Compound  Symmetry  System  Functional  Remark  Result
zinc oxide (000-1) contacted by MoPt2Si3  -  -  ML-r²SCAN  -  γ_int -0.8 J m⁻²
Ga2 O9 Sc4  C2/m, No. 12  (100) face  ML-r²SCAN  -  valence band maximum below the vacuum level 6.7 eV
two-layer MgCu3Cl2(OH)6  -  -  ML-r2SCAN+rVV10  this method failed a lab check  work of adhesion (Wad) 0.74 J m⁻²
Ge1 Mg3 O12 Si2 Sr3  Pnma, No. 62  -  ML-r²SCAN  -  E_f -3.0 eV atom⁻¹
3C-SiC(001) contacted by platinum monogermanide  -  -  ML-r²SCAN  -  γ_int 0.8 J m⁻²
amorphous Si62Ta31Sc7 oxide  -  -  ML-HSE06  a learned potential made the glass  estimated gap with tail states 5.2 eV
Rh11 Ti1  P-3m1, No. 164  (10-12) face  ML-r²SCAN  -  *H2O adsorption energy ΔE from r2SCAN -0.8 eV
Al1 Se3 Si1  P-31m, No. 162  phosphorus at the selenium position (PSe)  ML-HSE06  further charges may be stable  ε(1+/0) − Ev 0.6 eV
Al1 Na1 S1 Se1  I2_12_12_1, No. 24  -  ML-r2SCAN+rVV10  without LO-TO splitting  highest phonon wavenumber at q = 0 (without LO–TO splitting) 446 cm-1
Cd1 Rb1 Te3 Tl1  Cc, No. 9  (010) face  an ML model of the study of adsorption in HSE06+D4 (starting from r2SCAN+rVV10's structures)  -  O* adsorption energy ΔE_ads (hybrid DFT, HSE06+D4) 2.0 eV
Co2 Mn1 Ni9  P4/mmm, No. 123  -  ML-r²SCAN  -  estimated band gap 0.0 eV
Cs2Po  Fm-3m  -  ML-r2SCAN+rVV10  -  B0 11 GPa